{"formula": "Pb", "sg": "Im-3m", "xc": "ML-r2SCAN+rVV10", "elastic constant (C12) [GPa]": 36}
{"formula": "Zn2ScSr6", "sg": "C2/m, #12", "xc": "ML-DFT-r2SCAN", "elastic constant (C12) [GPa]": 12}
{"formula": "DyFe4As2", "sg": "P42/mnm", "xc": "ML-DFT-r2SCAN", "elastic constant (C12) [GPa]": 99}
{"formula": "Ni4La6Ge7P7", "sg": "Cmmm, #65", "xc": "ML-DFT-r2SCAN", "elastic constant (C12) [GPa]": 57}